# A fitted model's guesses for possibly hypothetical materials

[ML-r2SCAN+U] Co₇Sr₄H₂₁F₈ in R-3, #148: B_0 = 66 GPa